All values below are estimates from a machine-learned model of what the named method would give, not calculations or measurements. Some random noise has been added.

For Se on the Si sublattice at the SiGe(100) face beneath a layer of RhSi (remark: an idealized interface), the bulk-to-interface transfer energy (dopant energy at the best interface site minus that in the semiconductor) at the estimated r2SCAN meta-GGA level of theory is -1.6 eV.
For a system consisting of the Mo (bcc)/Si(111) heterointerface hosting one B atom in place of a host Si atom (remark: an idealized interface), the estimated r2SCAN meta-GGA segregation energy (dopant energy at the best interface site minus that inside the semiconductor) is -0.43 eV.
The estimated r2SCAN meta-GGA prediction for the interfacial segregation energy of Mg at a site normally held by Si at the buried interface of HfW2 (relaxed from COD 1538989)-covered Si(110) (remark: an idealized interface) is -3.05 eV.
Based on estimated r2SCAN meta-GGA, the solute segregation energy (energy with the dopant at its preferred interface site less that with it in the semiconductor) for the Al-on-Si substitution at the amorphous Y0.9Hf0.1O1.55/SiGe3(001) interface (remark: an idealized interface; a learned potential made the glass) is estimated at -0.8 eV.
For the segregation energy (negative when the best interface site is more stable than a site inside the semiconductor) of the ZrC/Si(110) interface with Al at a site normally held by Si (remark: an idealized interface), estimated r2SCAN meta-GGA yields about -1.27 eV.
Using estimated r2SCAN meta-GGA, we find that the segregation energy (minimum dopant energy over interface sites minus its energy within the semiconductor) for substitutional Be on the Si site placed at the amorphous Sc0.6La0.4O1.5-on-Si(100) interface (remark: an idealized interface; a learned potential made the glass) is about -0.6 eV.
Estimated r2SCAN meta-GGA puts the interfacial dopant segregation energy for an interstitial Fe atom at the boundary between Si(110) and a film of Re (remark: an idealized interface) at about -2.17 eV.
